Learned estimates of DFT results for real and hypothetical materials (not simulated directly).

Crystal, Symmetry, Functional, Remark, Excess of the least direct gap over the band gap by DD-r2SCANH [eV]
monoclinic RbAsWO6, Cc, ML-DD-r2SCANH with spin-orbit coupling, -, 0.09
tetragonal AgAl3P2Se2, P-4m2, ML-DD-r2SCANH with spin-orbit coupling, -, 0.01
CaMo3S4, P-1, ML-DD-r2SCANH with spin-orbit coupling, -, 0.06
monoclinic Tl9In2RhO9, P21/m, ML-DD-r2SCANH with spin-orbit coupling, -, 0.12
Ca4Se3S, R3m, ML-DD-r2SCANH with spin-orbit coupling, -, 0.01
tetragonal Ca5B4SO14, P4/mnc, ML-DD-r2SCANH with spin-orbit coupling, -, 0.03
triclinic Ca8MgPbSe10, P-1, ML-DD-r2SCANH with spin-orbit coupling, -, 0.13
monoclinic YGeO3, Cc, ML-DD-r2SCANH with spin-orbit coupling, -, 0.12
triclinic Tl2BiAsO4, P1, ML-DD-r2SCANH with spin-orbit coupling, -, 0.29
Lu2PRhSe3S4, P-1, ML-DD-r2SCANH with spin-orbit coupling, -, 0.06
In7AlSb8, F-43m, ML-DD-r2SCANH with spin-orbit coupling, -, 0.00
monoclinic K2HfCl8, C2/m, ML-DD-r2SCANH with spin-orbit coupling, -, 0.03
trigonal RbBa2Cu5Te5, P3c1, ML-DD-r2SCANH with spin-orbit coupling, -, 0.08
Ge4PdS6, Cc, ML-DD-r2SCANH with spin-orbit coupling, -, 0.12
AgInSnSe4, I-4, ML-DD-r2SCANH with spin-orbit coupling, -, 0.00
hexagonal Sc2ZrO5, P63/mmc, ML-DD-r2SCANH with spin-orbit coupling, -, 0.03
orthorhombic HfZn2Mo2As2O13, Aem2, ML-DD-r2SCANH with spin-orbit coupling, -, 0.06
HfAl4O8, P3221, ML-DD-r2SCANH with spin-orbit coupling, -, 0.05
tetragonal CaBe5N4, I-4, ML-DD-r2SCANH, -, 0.44
monoclinic C13H6O4S5, Cm, ML-DD-r2SCANH with spin-orbit coupling, -, 0.05
InSnSbO6, P-31c, ML-DD-r2SCANH with spin-orbit coupling, -, 0.04
monoclinic Ba5Ta2O10, P21, ML-DD-r2SCANH with spin-orbit coupling, -, 0.02
monoclinic YNbO4, P2/c, ML-DD-r2SCANH with spin-orbit coupling, -, 0.25
tetragonal PbPdF5, I4/m, ML-DD-r2SCANH with spin-orbit coupling, -, 0.05
In3CuAg2SnTe2Se6, Cmc21, ML-DD-r2SCANH with spin-orbit coupling, -, 0.00
Sr2NBr, R-3m, ML-DD-r2SCANH with spin-orbit coupling, -, 0.03
orthorhombic Ba3GeS5, Pnma, ML-DD-r2SCANH with spin-orbit coupling, -, 0.01
rhombohedral Mg2AlSbO6, R3, ML-DD-r2SCANH with spin-orbit coupling, -, 0.09
Ca4Tb4GeC6N16, P21/c, ML-DD-r2SCANH, 4f levels left out, 0.07
Cd2ZnSiSe4, Pmn21, ML-DD-r2SCANH with spin-orbit coupling, -, 0.04
cubic NbGa7Sb8, F-43m, ML-DD-r2SCANH with spin-orbit coupling, -, 0.08
ScO2, C2/m, ML-DD-r2SCANH with spin-orbit coupling, -, 0.13